Machine-learning estimates, not calculations

zincblende aluminum arsenide, B–vacancy pair moving on the Al sublattice, charge state -3; ML-HSE06 hybrid DFT; migration barrier 2.18 eV
WC-type tantalum mononitride, Ca–vacancy pair moving on the Ta sublattice; ML-predicted r2SCAN meta-GGA; migration barrier 3.77 eV
diamond-cubic germanium, Co–vacancy pair moving on the Ge sublattice, charge state -1; surrogate r2SCAN meta-GGA; migration barrier 1.03 eV
monoclinic hafnia, diffusion of interstitial Si, charge state +2; surrogate r2SCAN meta-GGA; migration barrier 2.69 eV
Y3Al5O12 (space group Ia-3d), Sn migration by the interstitial mechanism, garnet, charge 0; surrogate r2SCAN meta-GGA; migration barrier 0.71 eV
bixbyite indium(III) oxide, Sr–vacancy pair moving on the In sublattice, charge state -4; ML-estimated HSE06 hybrid DFT; migration barrier 2.23 eV
ZrO2 (space group P42/nmc), Mg migration by the vacancy mechanism, tetragonal, on Zr's site, paired with a vacancy of Zr, charge -6; ML-predicted r2SCAN meta-GGA; migration barrier 2.57 eV
zincblende gallium antimonide, diffusion of interstitial W, charge state +1; ML-r2SCAN meta-GGA; migration barrier 0.96 eV